Estimates for ideal, clean interfaces

{"compound": "ZnSb2O6(100) on top of Ca4P2O(001)", "method": "ML-estimated r²SCAN+rVV10", "work of separation [J/m2]": 1.8}
{"compound": "RbLaO2(10-14) on top of NaH(100)", "method": "ML-estimated r²SCAN+rVV10", "work of separation [J/m2]": 0.4}
{"compound": "NbPd3(001) on top of PdGa(100)", "method": "ML-estimated r²SCAN+rVV10", "work of separation [J/m2]": 3.3}
{"compound": "Pnma SrNbO3(100) on Pm-3m MgPd(110)", "method": "ML-estimated r²SCAN+rVV10", "work of separation [J/m2]": 1.8}
{"compound": "Nb5Se4(110) on top of hexagonal CdS(10-10)", "method": "ML-estimated r²SCAN+rVV10", "remark": "this method failed a lab check: work of separation", "work of separation [J/m2]": 0.9}
{"compound": "Re(0001)/Nb2O5(111)", "method": "ML-estimated r²SCAN+rVV10", "remark": "this method failed a lab check: a work of adhesion's change between two substrates", "work of separation [J/m2]": 1.6}
{"compound": "AgInO2(11-20) on top of RbErS2(10-14)", "method": "ML-estimated r²SCAN+rVV10", "work of separation [J/m2]": 0.9}
{"compound": "NaErS2(0001) on top of YF3(101)", "method": "ML-estimated r²SCAN+rVV10", "work of separation [J/m2]": 0.5}
{"compound": "NbTe4(110) on top of TmMg(100)", "method": "ML-estimated r²SCAN+rVV10", "work of separation [J/m2]": 2.6}
{"compound": "I4/mcm Mo5Si3(101) on R3m MoS2(0001)", "method": "ML-estimated r²SCAN+rVV10", "remark": "this method failed a lab check: work of separation", "work of separation [J/m2]": 1.2}
{"compound": "RuGe(100) on top of BaGeF6(01-12)", "method": "ML-estimated r²SCAN+rVV10", "work of separation [J/m2]": 0.6}
{"compound": "YbHg(110) on top of YFeO3(100)", "method": "ML-estimated r²SCAN+rVV10", "remark": "this method failed a lab check: work of separation", "work of separation [J/m2]": 2.1}